MgIn on AlSb(001) / ML-r2SCAN with HSE06 band edges (remark: this method failed a lab check) / electron barrier: 0.83 eV
InGaP₂(110)/ScRh₃ interface / ML-r2SCAN with HSE06 band edges (remark: this method failed a lab check) / electron barrier: 0.76 eV
SiGe(110)/CuS₂ interface / ML-r2SCAN with HSE06 band edges (remark: this method failed a lab check) / electron barrier: 0.44 eV
Hf2Ni on F-terminated diamond(001) / ML-r2SCAN with HSE06 band edges (remark: this method failed a lab check) / electron barrier: 0.54 eV
BAs(001)/MgAg interface / ML-r2SCAN with HSE06 band edges (remark: this method failed a lab check) / electron barrier: 1.31 eV
diamond(111)/ErZn₁₂ interface / ML-r2SCAN with HSE06 band edges (remark: this method failed a lab check; 4f levels left out) / electron barrier: 4.27 eV
4H-SiC(0001̄)/Ti₃Ga interface / ML-r2SCAN with HSE06 band edges (remark: this method failed a lab check) / electron barrier: 0.67 eV
Ge(100)/ZrN interface / ML-r2SCAN with HSE06 band edges (remark: this method failed a lab check) / electron barrier: 0.67 eV